These calculated values have been blurred a little, so none is exact.

We report the approximate r2SCAN E_a for diffusion for Ag migration by the vacancy mechanism in Ru (P63/mmc, hcp, on Ru's site, paired with a vacancy of Ru) as 4.64 eV.
With approximate HSE06, the barrier to long-range migration in three dimensions for Fe migration by the vacancy mechanism in BAs (F-43m, zinc-blende, on B's site, paired with a vacancy of B, charge -3, unpaired electrons: 1) (remark: If the spin changes on the way, to 3 unpaired electrons, the barrier in r2SCAN could be as low as 2.51 eV; In HSE06 the form with 3 unpaired electrons is 0.38 eV lower, and its own barrier is 2.86 eV; In r2SCAN, in the smaller cell, this record's own spin lies at only 2.30 eV at the highest saddle of the path with 3 unpaired electrons) is about 2.74 eV.
Approximate r2SCAN partition energy E_part (in In0.5Ga0.5As − in InP) for interstitial Cu at the In0.5Ga0.5As/InP(001) interface (1.43×10¹⁴ cm⁻²): -0.07 eV.
[approximate r2SCAN] The grain boundary segregation free energy for F in an hcp Co matrix (T = 550 K) is about -0.36 eV.
At the approximate HSE06 level, the E_bind (positive = bound) for neutral pair from neutral constituents for the Na(Cd)-Ag(Cd) complex in zinc-blende CdTe (F-43m) is 1.1 eV.
For the Mg(Ga)-Mg(Ga) complex in beta-Ga2O3 (C2/m), the E_bind (positive = bound) for (Mg(Ga)–Mg(Ga))⁺¹ formed from Mg(Ga)⁰ + Mg(Ga)⁺¹ at the approximate HSE06 level of theory is about -0.03 eV.
Approximate HSE06 puts the migration barrier along [0 0 1] for Ge(i) migration in rutile TiO2 (P4_2/mnm, 4+ charge state) (remark: The test that the top is a first-order saddle didn't settle) at 0.1 eV.
When C on N's site next to Ge on Si's site in beta-Si3N4 (P63/m) is treated with approximate PBE0, the trap level E_t − E_v (+1/0) is about 1.7 eV.
With approximate r2SCAN, the E_bind (positive = bound) for (Al(Ge)–Al(Ge))⁺¹ formed from Al(Ge)⁰ + Al(Ge)⁺¹ for the Al(Ge)-Al(Ge) complex in alpha-quartz GeO2 (P3_121) (remark: the host may rearrange around Al_Ge–Al_Ge(+1); a lower state of Al_Ge–Al_Ge(+1) may be missing) is 0.3 eV.
Entry for the S(O)-F(O) complex in alpha-quartz SiO2 (P3_221): approximate r2SCAN E_bind (positive = bound) for (F(O)–S(O))⁻¹ formed from F(O)⁻¹ + S(O)⁰ = 0.3 eV.
For the O-doped Rh Σ7(123) grain boundary (interstitial site 2), we find the approximate r²SCAN (Ansatz, on a learned potential's structure, grain ang: 14, mesh ang: 32, relaxed ang: 10) segregation energy per defect to be -0.58 eV.
For Ge migration by the vacancy mechanism in Co (P63/mmc, hcp, on Co's site, paired with a vacancy of Co), we find the approximate r2SCAN max. E_TS over solute jumps to be about 0.45 eV.
Here the E_bind (positive = bound) for neutral pair from neutral constituents for the Ga(In)-F(O) complex in c-In2O3 is given by approximate HSE06 as about -0.09 eV.
According to approximate r²SCAN+rVV10 with HSE06 band edges, the band offset CBM(top layer) − CBM(bottom layer) for a bilayer with WTeSe on top of GeSe equals -0.6 eV.
